Estimates, from a fitted model

# ML-estimated electron effective mass [m_e]; ML-estimated enthalpy of formation from the elements [eV/atom]; ML-estimated bulk modulus [GPa]; ML-estimated Debye temperature θ_D [K]; ML-estimated band gap [eV]
ZnGd2Se4 is 0.40 -1.73 58 219 2.00
ZnCd3GeAs2P2 is 0.10 -0.21 65 254 0.96
In0.9755Ca0.0245Te is 0.24 -0.41 30.4 164 0.48
CaZn2(SO4)3 is 0.59 -1.95 58 437 6.50
Cs3LaI7CAs is 1.6 -1.16 11.7 104 2.04
Mg0.8Sn0.2Se is 0.33 -1.21 56 304 2.06
MgCr2Se4 is 0.49 -0.93 74 266 1.41
P3m1 ScTeI is 1.1 -1.40 22.1 175 1.59
CsBBr4 is 0.78 -1.22 8.3 104 5.40
Na3Ag3P2 is 0.25 -0.29 34.1 224 1.19
BaMg5Si3 is 0.42 -0.32 49.5 450 0.70
Li0.03Cu1.77S is 0.40 -0.28 82 268 2.07
Y0.05In1.65Sn0.15Cd1.15O4 is 0.22 -1.76 156 359 3.20
CsLaAg6Se5 is 0.21 -0.70 43.7 165 1.15
SbI is 0.22 -0.20 16.9 125 0.94
Sm6Sc4Ta3Ga3S27 is 1.2 -1.78 73 304 1.65
BeGeAs2 is 0.35 -0.21 78 410 1.44
I4/mmm BaNb2Bi2O9 is 0.56 -2.44 104 355 3.23
CdSe0.31S0.69 is 0.16 -0.77 59 204 2.15
NdAlP2 is 0.38 -1.23 84 380 1.44
CdSiSb2 is 0.053 -0.03 56 223 0.99
Sr0.9La0.1SnO3 is 0.37 -2.65 163 505 4.48
W4CuAg4O15 is 5.1 -1.59 73 243 2.55
In0.92Ga0.08N is 0.066 -0.13 134 397 1.08
Cd1.45In0.6Y0.5Sn0.45O4 is 0.26 -2.03 152 372 2.95
K2AgCl3 is 0.50 -1.74 23.4 206 4.66
CuO3 is 2.5 -0.17 29.9 329 1.74